Estimates, from a fitted model

Columns: ML-estimated E_g [electron-volts]; ML-estimated Debye temperature [K]; ML-estimated bulk modulus [GPa]
AgAlHfSe4, 1.63 191 48.0
PrZnO2, 3.00 338 120
Cs0.9K0.1BiS2, 1.35 157 23.0
Cu1.5Ag0.5ZnGeS4, 2.15 322 79
monoclinic K2AgCoP2 (C2/m, no. 12), 0.87 224 30.3
Li2Zr6Ni2O15, 3.70 527 154
Na10Zn4Ge4S17, 3.17 279 34.5
LaFe0.8Ni0.2O3, 2.04 448 164
cubic Sr0.94Ba0.06S (Fm-3m, no. 225), 4.20 312 55
ZnIn2Se3.4Te0.6, 1.73 201 37.2
Cd0.8Ba0.2SF0.06, 2.46 227 54
Sm3Ge2AlCuSe9, 1.59 236 55
Re3.95Nd0.05As6S3, 0.78 265 83
SbTaO2Br, 1.45 212 47.6
TlCoS2, 0.79 213 52
SrLa2Te5O14, 3.83 267 49.5
Al0.69In0.31N, 3.64 655 178
La2ScVO7 (Fd-3m), 2.66 448 128
GaAs0.05N0.95, 2.78 610 189
Si0.8Ge0.2C, 2.84 996 218
Ba0.4Cd0.6GeTe3, 0.87 160 26.2
Cs6HfPt2I18, 1.42 101 12.0
orthorhombic Sn2PdO3 (Immm, no. 71), 1.50 274 66
Zr3Co5F22, 4.25 346 26.0
HoV2BiO8, 2.64 353 118
CsSnBr1.3Cl1.7, 2.30 152 19.5
cubic Al4SiO4 (Pa-3, no. 205), 3.69 648 120
ordered Cs1.5Na1.5Sb, 0.88 138 16.4
manganese silicon phosphide, 1.54 417 83
La1.6Eu0.4CN2O2, 2.69 343 107
K6O12Se, 3.94 262 27.1
Sr(BiO2)2, 3.06 201 26.5